Machine-learning estimates for possibly hypothetical materials (not first-principles results)

Sr2ZnSiS5 (space group C2/m)
functional: ML-HSE06
predicted band gap: 3.6 eV